Properties predicted by machine learning for real and hypothetical materials:

| Formula | Symmetry | Case | Theory | Remark | E_form (mid-gap Fermi level, growth conditions favoring the defect) [eV] |
|---|---|---|---|---|---|
| BeCsNbSe4 | I-4, #82 | Cl interstitial defect (Cl_i) | an ML model of the study of a defect (r2SCAN+rVV10, against HSE06's band edges) | further charges may be stable | 1.6 |